A fitted model's guesses for materials that may not exist:

Q: What does ML-HSE06 with spin–orbit coupling give for the Ga<sub>0.5</sub>In<sub>0.5</sub>P/GaSb<sub>0.125</sub>P<sub>0.875</sub> interface grown on GaAs(001)?
A: The estimated E<sub>g</sub>(In<sub>0.5</sub>Ga<sub>0.5</sub>P) is 1.94 eV.

Task: estimate the ML-HSE06 with spin–orbit coupling result for CdSe/Hg0.0625Cd0.9375Se on GaSb(110).
Answer: estimated E<sub>g</sub>(CdSe) 1.38 eV

Q: What does ML-HSE06 with spin–orbit coupling give for the Ge<sub>0.40625</sub>Si<sub>0.59375</sub>/Al<sub>0.375</sub>In<sub>0.625</sub>P interface grown on Si<sub>0.5</sub>Ge<sub>0.5</sub>(001)?
A: The estimated E<sub>g</sub>(Si<sub>0.59375</sub>Ge<sub>0.40625</sub>) is 0.98 eV.

Task: estimate the ML-HSE06 with spin–orbit coupling result for the GaSb<sub>0.6875</sub>As<sub>0.3125</sub>/AlSb<sub>0.6875</sub>As<sub>0.3125</sub> interface grown on InAs(001).
Answer: estimated E<sub>g</sub>(GaAs<sub>0.3125</sub>Sb<sub>0.6875</sub>) 0.358 eV

Task: estimate the ML-HSE06 with spin–orbit coupling result for the GaP<sub>0.125</sub>As<sub>0.875</sub>/ZnTe<sub>0.3125</sub>S<sub>0.6875</sub> interface grown on GaAs(001).
Answer: estimated E<sub>g</sub>(GaAs<sub>0.875</sub>P<sub>0.125</sub>) 1.43 eV

Task: estimate the ML-HSE06 with spin–orbit coupling result for In0.0625Al0.5625Ga0.375As/InP on InP(001).
Answer: estimated E<sub>g</sub>(In<sub>0.0625</sub>Al<sub>0.5625</sub>Ga<sub>0.375</sub>As) 1.49 eV

Q: What does ML-HSE06 with spin–orbit coupling give for InAs0.1875P0.8125/GaAs0.5625Sb0.4375 on InP(001)?
A: The estimated E<sub>g</sub>(InAs<sub>0.1875</sub>P<sub>0.8125</sub>) is 1.17 eV.

Q: What does ML-HSE06 with spin–orbit coupling give for the Ge<sub>0.4375</sub>Si<sub>0.5625</sub>/Sn<sub>0.40625</sub>Si<sub>0.59375</sub> interface grown on Si<sub>0.96</sub>Ge<sub>0.04</sub>(110)?
A: The estimated E<sub>g</sub>(Si<sub>0.5625</sub>Ge<sub>0.4375</sub>) is 0.77 eV.

Task: estimate the ML-HSE06 with spin–orbit coupling result for the Cd<sub>0.5</sub>Zn<sub>0.5</sub>S/Ga<sub>0.5625</sub>In<sub>0.4375</sub>P interface grown on AlP(001).
Answer: estimated E<sub>g</sub>(Zn<sub>0.5</sub>Cd<sub>0.5</sub>S) 2.54 eV

Task: estimate the ML-HSE06 with spin–orbit coupling result for Al0.125Ga0.875As0.5625P0.4375/Si0.8125Ge0.1875 on GaAs(110).
Answer: estimated E<sub>g</sub>(Al<sub>0.125</sub>Ga<sub>0.875</sub>As<sub>0.5625</sub>P<sub>0.4375</sub>) 1.72 eV

Task: estimate the ML-HSE06 with spin–orbit coupling result for the Ga<sub>0.1875</sub>In<sub>0.8125</sub>As/Al<sub>0.625</sub>Ga<sub>0.375</sub>As<sub>0.625</sub>Sb<sub>0.375</sub> interface grown on InP(001).
Answer: estimated E<sub>g</sub>(In<sub>0.8125</sub>Ga<sub>0.1875</sub>As) 0.415 eV

Q: What does ML-HSE06 with spin–orbit coupling give for the Ga<sub>0.625</sub>In<sub>0.375</sub>As/Ge interface grown on GaAs(001)?
A: The estimated E<sub>g</sub>(In<sub>0.375</sub>Ga<sub>0.625</sub>As) is 0.81 eV.

Q: What does ML-HSE06 with spin–orbit coupling give for the In<sub>0.5</sub>Al<sub>0.5</sub>As<sub>0.375</sub>P<sub>0.625</sub>/Ga<sub>0.3125</sub>In<sub>0.6875</sub>P interface grown on GaAs(001)?
A: The estimated E<sub>g</sub>(In<sub>0.5</sub>Al<sub>0.5</sub>As<sub>0.375</sub>P<sub>0.625</sub>) is 1.97 eV.

Task: estimate the ML-HSE06 with spin–orbit coupling result for Si0.03125Ge0.96875/AlSb on In0.875Al0.125As(001).
Answer: estimated E<sub>g</sub>(Si<sub>0.03125</sub>Ge<sub>0.96875</sub>) 0.156 eV

Task: estimate the ML-HSE06 with spin–orbit coupling result for the Hg<sub>0.125</sub>Zn<sub>0.875</sub>S<sub>0.3125</sub>Se<sub>0.6875</sub>/Ge<sub>0.25</sub>Si<sub>0.75</sub> interface grown on GaAs(001).
Answer: estimated E<sub>g</sub>(Hg<sub>0.125</sub>Zn<sub>0.875</sub>S<sub>0.3125</sub>Se<sub>0.6875</sub>) 1.99 eV

Q: What does ML-HSE06 with spin–orbit coupling give for the In<sub>0.125</sub>Al<sub>0.8125</sub>Ga<sub>0.0625</sub>As<sub>0.875</sub>Sb<sub>0.125</sub>/AlSb<sub>0.875</sub>As<sub>0.125</sub> interface grown on InP(001)?
A: The estimated E<sub>g</sub>(In<sub>0.125</sub>Al<sub>0.8125</sub>Ga<sub>0.0625</sub>As<sub>0.875</sub>Sb<sub>0.125</sub>) is 1.61 eV.

Q: What does ML-HSE06 with spin–orbit coupling give for the Zn<sub>0.6875</sub>Mg<sub>0.3125</sub>S<sub>0.1875</sub>Se<sub>0.8125</sub>/Al<sub>0.875</sub>Ga<sub>0.125</sub>As<sub>0.625</sub>Sb<sub>0.375</sub> interface grown on GaAs<sub>0.4375</sub>Sb<sub>0.5625</sub>(110)?
A: The estimated E<sub>g</sub>(Zn<sub>0.6875</sub>Mg<sub>0.3125</sub>S<sub>0.1875</sub>Se<sub>0.8125</sub>) is 2.16 eV.

Q: What does ML-HSE06 with spin–orbit coupling give for the In<sub>0.5625</sub>Al<sub>0.125</sub>Ga<sub>0.3125</sub>As/Ga<sub>0.5625</sub>In<sub>0.4375</sub>As interface grown on ZnSe(110)?
A: The estimated E<sub>g</sub>(In<sub>0.5625</sub>Al<sub>0.125</sub>Ga<sub>0.3125</sub>As) is 0.86 eV.

Task: estimate the ML-HSE06 with spin–orbit coupling result for the In<sub>0.3125</sub>Al<sub>0.625</sub>Ga<sub>0.0625</sub>As<sub>0.625</sub>P<sub>0.375</sub>/Mg<sub>0.5</sub>Cd<sub>0.5</sub>S interface grown on GaP(001).
Answer: estimated E<sub>g</sub>(In<sub>0.3125</sub>Al<sub>0.625</sub>Ga<sub>0.0625</sub>As<sub>0.625</sub>P<sub>0.375</sub>) 1.48 eV

Task: estimate the ML-HSE06 with spin–orbit coupling result for In0.25Ga0.75As0.25Sb0.75/AlSb on In0.375Al0.625As(001).
Answer: estimated E<sub>g</sub>(In<sub>0.25</sub>Ga<sub>0.75</sub>As<sub>0.25</sub>Sb<sub>0.75</sub>) 0.430 eV

Q: What does ML-HSE06 with spin–orbit coupling give for the Al<sub>0.8125</sub>In<sub>0.1875</sub>Sb/GaP interface grown on InAs(001)?
A: The estimated E<sub>g</sub>(In<sub>0.1875</sub>Al<sub>0.8125</sub>Sb) is 1.29 eV.

Q: What does ML-HSE06 with spin–orbit coupling give for the MgS/Mg<sub>0.5625</sub>Cd<sub>0.4375</sub>S interface grown on Ge(110)?
A: The estimated E<sub>g</sub>(MgS) is 4.52 eV.

Task: estimate the ML-HSE06 with spin–orbit coupling result for the In<sub>0.25</sub>Al<sub>0.3125</sub>Ga<sub>0.4375</sub>N/Ga<sub>0.8125</sub>Al<sub>0.1875</sub>N interface grown on AlN(0001).
Answer: estimated E<sub>g</sub>(In<sub>0.25</sub>Al<sub>0.3125</sub>Ga<sub>0.4375</sub>N) 2.79 eV

Q: What does ML-HSE06 with spin–orbit coupling give for the Zn<sub>0.5</sub>Mg<sub>0.5</sub>S<sub>0.5</sub>Se<sub>0.5</sub>/Al<sub>0.0625</sub>Ga<sub>0.9375</sub>As<sub>0.125</sub>P<sub>0.875</sub> interface grown on In<sub>0.0625</sub>Al<sub>0.9375</sub>As(001)?
A: The estimated E<sub>g</sub>(Zn<sub>0.5</sub>Mg<sub>0.5</sub>S<sub>0.5</sub>Se<sub>0.5</sub>) is 3.14 eV.